Rough figures, taken from calculations and perturbed at random

HfSiO4 (space group I41/amd), Ti on Hf's site next to Y on Hf's site; approximate HSE06; pair binding energy ((Ti$_{\mathrm{Hf}}$–Y$_{\mathrm{Hf}}$)$^{0}$ formed from Ti$_{\mathrm{Hf}}^{0}$ + Y$_{\mathrm{Hf}}^{0}$, positive means attraction) -0.05 eV
beta-Si$_{3}$N$_{4}$, O$_{\mathrm{i}}$-H$_{\mathrm{i}}$ complex; approximate HSE06 (remark: the host may rearrange around O_i(-2)); pair binding energy ((H$_{\mathrm{i}}$–O$_{\mathrm{i}}$)$^{-3}$ formed from H$_{\mathrm{i}}^{-1}$ + O$_{\mathrm{i}}^{-2}$, positive means attraction) -0.37 eV
4H-SiC (space group P63mc), Ge on Si's site next to Ti on Si's site; approximate HSE06; pair binding energy (neutral defects, positive means attraction) -0.05 eV
β-Ga$_{2}$O$_{3}$ (space group C2/m, monoclinic), Sn$_{\mathrm{Ga}}$-N$_{\mathrm{O}}$ complex; approximate HSE06; pair binding energy ((N$_{\mathrm{O}}$–Sn$_{\mathrm{Ga}}$)$^{+1}$ formed from N$_{\mathrm{O}}^{0}$ + Sn$_{\mathrm{Ga}}^{+1}$, positive means attraction) -0.33 eV